## monolayer WSi2N4 on Rh(110)
ML-r2SCAN+rVV10 results
Wad (unrelaxed): 0.83 J m⁻²

## 1L-ZrS3/Re(10-10) interface
ML-r2SCAN+rVV10 results
Wad (unrelaxed): 4.91 J m⁻²

## monolayer PdS2 on Sb(01-12)
ML-r2SCAN+rVV10 results
Wad (unrelaxed): 0.36 J m⁻²

## 1L-antimonene/VN(100) interface
ML-r2SCAN+rVV10 results
Wad (unrelaxed): 0.56 J m⁻²

## 1L-BiOCl/Pd(110) interface
ML-r2SCAN+rVV10 results
Wad (unrelaxed): 0.83 J m⁻²

## 1L-HfSe2/Cd(0001) interface
ML-r2SCAN+rVV10 results
Wad (unrelaxed): 0.52 J m⁻²

## 1L-PdSe2/TaS2 interface
ML-r2SCAN+rVV10 results
Wad (unrelaxed): 0.31 J m⁻²

## 1L-MoS2/NiSi2(110) interface
ML-r2SCAN+rVV10 results
Wad (unrelaxed): 0.37 J m⁻²

## 1L-α-In2Se3 (tetrahedral In down)/TiS2 interface
ML-r2SCAN+rVV10 results
Wad (unrelaxed): 0.24 J m⁻²

## 1L-arsenene/Os(0001) interface
ML-r2SCAN+rVV10 results
Wad (unrelaxed): 1.97 J m⁻²

## 1L-α-In2Se3 (octahedral In down)/HfN(100) interface
ML-r2SCAN+rVV10 results
Wad (unrelaxed): 2.49 J m⁻²

## 1L-PtTe2/Sn(101) interface
ML-r2SCAN+rVV10 results
Wad (unrelaxed): 0.53 J m⁻²

## 1L-α-In2Se3 (octahedral In down)/NbN(100) interface
ML-r2SCAN+rVV10 results
Wad (unrelaxed): 1.88 J m⁻²

## monolayer WSSe (Se side down) on Al(111)
ML-r2SCAN+rVV10 results
Wad (unrelaxed): 0.38 J m⁻²

## 1L-WSe2/Ni(100) interface
ML-r2SCAN+rVV10 results
Wad (unrelaxed): 1.25 J m⁻²

## monolayer GeSe on Pt(100)
ML-r2SCAN+rVV10 results
Wad (unrelaxed): 3.01 J m⁻²

## 1L-SnSe/Ni(111) interface
ML-r2SCAN+rVV10 results
Wad (unrelaxed): 1.70 J m⁻²

## 1L-GeS/Pd(100) interface
ML-r2SCAN+rVV10 results
Wad (unrelaxed): 2.96 J m⁻²

## 1L-antimonene/Sn(100) interface
ML-r2SCAN+rVV10 results
Wad (unrelaxed): 0.44 J m⁻²

## 1L-SnO/Os(10-10) interface
ML-r2SCAN+rVV10 results
Wad (unrelaxed): 2.38 J m⁻²

## 1L-GaSe/TiN(100) interface
ML-r2SCAN+rVV10 results
Wad (unrelaxed): 0.59 J m⁻²

## 1L-MoS2/Ni(100) interface
ML-r2SCAN+rVV10 results
Wad (unrelaxed): 1.78 J m⁻²

## 1L-α-In2Se3 (tetrahedral In down)/HfN(100) interface
ML-r2SCAN+rVV10 results
Wad (unrelaxed): 2.12 J m⁻²

## monolayer Bi2Se3 on Ru(11-20)
ML-r2SCAN+rVV10 results
Wad (unrelaxed): 5.01 J m⁻²